These calculated values have been blurred a little, so none is exact.

Based on approximate r²SCAN, the E_bind ((Li_Ga–H_i)^+ formed from Li_Ga^0 + H_i^+, isolated defects minus complex) for a H–Li defect pair (H_i–Li_Ga) in β-gallia is estimated at 0.72 eV.
Estimated most negative segregation energy for fluorine in aluminum at 800 K (approximate r²SCAN): -0.6 eV.
In this work, the E_bind (neutral pair from neutral constituents, isolated defects minus complex) for a vacancy–Se defect pair (VMo–SeS) in 2H-molybdenum(IV) sulfide at the approximate HSE level is about 0.21 eV.
What does approximate r²SCAN with HSE06 band edges give for the electron barrier height of N-terminated diamond(111) contacted by TiPdGe (remark: this method failed its lab check)? about 3.16 eV.
Our approximate HSE06 (VASP, on a learned potential's structure, coarse mesh) estimate of the average segregation energy per defect for the Ir Σ19(331) GB + P (interstitial, site 1) is -2.43 eV.
The value we adopt for the approximate PBE0 E_bind ((Al_Hf–F_i)^0 formed from Al_Hf^0 + F_i^0, isolated defects minus complex) of a F–Al defect pair (F_i–Al_Hf) in monoclinic hafnium dioxide (remark: Al_Hf–F_i(0) can rearrange into a lower defect; Al_Hf–F_i can rearrange into a lower defect; the host may rearrange around F_i(0); F_i can rearrange into a lower defect) is 2.2 eV.
The approximate HSE number for the E_bind (Fermi level at the host's own trapped hole's level, isolated defects minus complex) of a Si–Ge defect pair (SiLa–GeLa) in A-type lanthanum(III) oxide is about -0.38 eV.
At the approximate r²SCAN (Ansatz, on a learned potential's structure, mesh ang: 32) level, the average segregation energy per defect for a (11-21) grain boundary in ruthenium doped interstitially with oxygen at position 2 is -0.9 eV.
Note on Tl substituting for Ge or Si at the Ge/Si(111) heterointerface (at a coverage of 1.95 × 10¹⁴ atoms cm⁻²): solute energy relative to the main interface site (Si site, second atomic layer on the Si side) with approximate r²SCAN is 0.32 eV.
For reference, the approximate HSE06 with spin–orbit coupling valence band lineup (Al0.5625Ga0.4375As0.625Sb0.375 measured from AlAs0.1875Sb0.8125) for the junction between Al0.5625Ga0.4375As0.625Sb0.375 and AlAs0.1875Sb0.8125, pseudomorphic on InP(001) is about -0.19 eV.
Going by approximate HSE, the metastable (4+/3+) transition level below the conduction band for C on O's site next to Ti on Ga's site in beta-Ga2O3 (C2/m) should be about 2.98 eV.
For reference, the approximate HSE (-/2-) double acceptor level above the valence band for Ti on Mo's site in 2H-MoS2 (P63/mmc) is 0.83 eV.
